Learned estimates of DFT results.

compound	functional	VBO (CdS relative to CsGeI$_{3}$) [eV]
F-43m CdS(110) on R3m CsGeI3(11-20)	ML-r²SCAN+rVV10 with HSE06 band edges	-1.05